crystal; method; remark; separation work [J m⁻²]
tetragonal Pt3Ge(112) on top of cubic MgS(100); ML-r²SCAN+rVV10; this method failed a lab check; 1.15